Q: What does ML-r2SCAN give for a Cr$_{3}$Ge/InP(001) Schottky junction?
A: The interface energy is 1.32 J/m².